an ML model of a learned potential predicts that amorphous Ga₆Si₆₄Sb₃₀ (at.%) has a mass density (ρ) of 4.39 g/cc.